Estimated by a model fitted to DFT

| Compound | System | Method | E_b for (C_{O}–Cu_{Hf})⁻¹ formed from C_{O}⁺¹ + Cu_{Hf}⁻² (isolated defects minus complex) [eV] |
|---|---|---|---|
| baddeleyite-type hafnium oxide | C–Cu defect pair (C_{O}–Cu_{Hf}) | estimated DFT-HSE06 | 3.27 |